Rough figures, taken from calculations and perturbed at random

When the F-vacancy pair (F$_{O}$–v$_{Si}$) in low quartz (SiO$_2$) is calculated with approximate DFT-HSE06, the (-2/-1) CTL below the CBM is 3.19 eV.
When Ti on Si's site next to interstitial N in 4H-SiC (P63mc) is calculated with approximate DFT-HSE06 (remark: Ti_Si–N_i can rearrange into a lower defect), the (-1/0) CTL below the CBM is 1.96 eV.
We ran approximate DFT-HSE06 on the Si-O pair (Si$_{In}$–O$_{i}$) in c-In$_2$O$_3$ and found that its (-1/+1) CTL below the CBM is 0.26 eV.
When the C-F pair (C$_{O}$–F$_{O}$) in polar orthorhombic HfO$_2$ (Pca2$_1$, orthorhombic) is calculated with approximate DFT-HSE06, the (-3/-1) CTL below the CBM is 0.67 eV.
When the Y-Y pair (Y$_{La}$–Y$_{La}$) in hexagonal La$_2$O$_3$ (P$\bar{3}$m1, trigonal) is calculated with approximate DFT-HSE06, the (0/+1) CTL below the CBM is 4.77 eV.
When a Si-on-B substitution (Si$_{B}$) in h-BN is calculated with approximate DFT-HSE06, the (-1/0) CTL below the CBM is 1.55 eV.
We ran approximate DFT-HSE06 on an oxygen divacancy (v$_{O}$–v$_{O}$) in MgO and found that its (+3/+4) CTL below the CBM is 5.1 eV.
We ran approximate DFT-HSE06 on the La-Ti pair (La$_{Hf}$–Ti$_{Hf}$) in ordered Hf$_{0.5}$Zr$_{0.5}$O$_2$ (Pc, monoclinic) (atomically ordered alloy) and found that its (-3/-2) CTL below the CBM is 0.46 eV.